Predictions of a model fitted to DFT for real and hypothetical materials.

Ca2Zn3Al [P63/mmc] by ML-r²SCAN → predicted VBM–CBM gap 0.0 eV
ordered Sr₀.₇₅Ca₀.₂₅Sc₂NiS₂ [R3] by ML-r²SCAN → predicted VBM–CBM gap 0.0 eV
YNb₄N₅ [I4/m] by ML-r²SCAN → predicted VBM–CBM gap 0.0 eV
TlAg₂AlS₄ [P2₁2₁2] by ML-r²SCAN+rVV10 → predicted VBM–CBM gap 0.5 eV
Tl₂AgU₃Se₈ [P2/m] by ML-r²SCAN+rVV10 → predicted VBM–CBM gap 0.0 eV
Hg₂Bi₂AsPt₄O₁₂ [Immm] by ML-r²SCAN+U → predicted VBM–CBM gap 0.0 eV
Cs₂Be₅SnSe₈ [C2/c] by ML-r²SCAN → predicted VBM–CBM gap 1.4 eV
C8H16N6NiO4 [P21/c] by ML-r²SCAN+rVV10 → predicted VBM–CBM gap 2.5 eV